Estimates for ideal, clean interfaces

F-43m SiC(110) on Pnma YFeO3(100); surrogate r²SCAN+rVV10; work of interfacial separation 3.5 J/m^2
RbF(100) deposited on RbO(001); surrogate r²SCAN+rVV10; work of interfacial separation 0.2 J/m^2
P63/mmc Nb2GaC(0001) on Fd-3m LiGa(111); surrogate r²SCAN+rVV10; work of interfacial separation 2.3 J/m^2
Fd-3m YNi2(110) on I23 Bi12GeO20(110); surrogate r²SCAN+rVV10 (remark: this method failed a lab check: work of separation); work of interfacial separation 3.4 J/m^2
TiSi(001) deposited on Bi2O2Se(112); surrogate r²SCAN+rVV10 (remark: this method failed a lab check: work of separation); work of interfacial separation 1.6 J/m^2
Ca(001) coating on Si3N4(0001) (β-silicon nitride type); surrogate r²SCAN+rVV10 (remark: this method failed its lab check); work of separation (WoS) 2.2 J/m^2
PdHg(101) deposited on ZrRu(100); surrogate r²SCAN+rVV10; work of interfacial separation 3.2 J/m^2
P4132 Nb3Al2C(110) on Pm-3m BaSnO3(110); surrogate r²SCAN+rVV10 (remark: this method failed a lab check: work of separation); work of interfacial separation 3.1 J/m^2
P4/mbm V3B2(201) on Fm-3m NaBr(110); surrogate r²SCAN+rVV10 (remark: this method failed a lab check: work of separation); work of interfacial separation 0.9 J/m^2
MgPd(111) deposited on YOF(0001); surrogate r²SCAN+rVV10 (remark: this method failed a lab check: work of separation); work of interfacial separation 0.5 J/m^2
Fm-3m Co2MnSi(111) on Cmcm BaZnOS(110); surrogate r²SCAN+rVV10 (remark: this method failed a lab check: work of separation); work of interfacial separation 2.1 J/m^2
YNi2(110) deposited on zinc-blende BN(110); surrogate r²SCAN+rVV10 (remark: this method failed a lab check: work of separation); work of interfacial separation 2.4 J/m^2
Pd(100) deposited on ThO2(111); surrogate r²SCAN+rVV10 (remark: this method failed a lab check: work of separation); work of interfacial separation 1.4 J/m^2
CoSi(100) deposited on KH(100); surrogate r²SCAN+rVV10 (remark: this method failed a lab check: work of separation); work of interfacial separation 0.8 J/m^2
Nb3Sn(111) deposited on hexagonal BN(0001); surrogate r²SCAN+rVV10 (remark: this method failed a lab check: work of separation); work of interfacial separation 0.6 J/m^2
trigonal Si3N4(10-10) deposited on CoF2(100); surrogate r²SCAN+rVV10; work of interfacial separation 3.4 J/m^2
SiO2(100) [I-42d] deposited on CdSnAs2(110); surrogate r²SCAN+rVV10; work of interfacial separation 1.4 J/m^2
Fe(111) deposited on Th(111); surrogate r²SCAN+rVV10; work of interfacial separation 4 J/m^2
Os(10-10) deposited on Ba2ZnN2(001); surrogate r²SCAN+rVV10 (remark: this method failed a lab check: work of separation); work of interfacial separation 2.9 J/m^2
TiRe(110) deposited on A15 W(110); surrogate r²SCAN+rVV10; work of interfacial separation 5.7 J/m^2
V3S(110) deposited on In2Si2O7(010); surrogate r²SCAN+rVV10 (remark: this method failed a lab check: work of separation); work of interfacial separation 2.7 J/m^2
Pnma Ir3Si4(100) on P21/m Pt6Si5(001); surrogate r²SCAN+rVV10; work of interfacial separation 3.1 J/m^2
tetragonal MoO2(101) deposited on NiS(10-11); surrogate r²SCAN+rVV10; work of interfacial separation 1.8 J/m^2
Ca(111) on MoO3(100) (molybdite structure); surrogate r²SCAN+rVV10 (remark: this method failed a lab check: a work of adhesion's change between two substrates); work of separation (WoS) 4.1 J/m^2
trigonal SiO2(10-11) deposited on Cu2ZnSiTe4(110); surrogate r²SCAN+rVV10; work of interfacial separation 1.7 J/m^2
MgBe2N2(0001) deposited on AlP(111)A; surrogate r²SCAN+rVV10; work of interfacial separation 0.7 J/m^2
AcH2(111) deposited on AlSb(111)A; surrogate r²SCAN+rVV10 (remark: this method failed a lab check: work of separation); work of interfacial separation 1.5 J/m^2
PdCoO2(01-15) deposited on Co2MnSn(111); surrogate r²SCAN+rVV10; work of interfacial separation 3.7 J/m^2
PdAs2(110) deposited on RbO(001); surrogate r²SCAN+rVV10 (remark: this method failed a lab check: work of separation); work of interfacial separation 0.4 J/m^2
Ni3P(101) deposited on PtCoO2(01-12); surrogate r²SCAN+rVV10; work of interfacial separation 2.1 J/m^2
I4/m Hf5Te4(110) on P6/mmm YB2(11-20); surrogate r²SCAN+rVV10; work of interfacial separation 1.7 J/m^2
Fm-3m ErSb(100) on Pm-3m Ni3Si(111); surrogate r²SCAN+rVV10; work of interfacial separation 2.3 J/m^2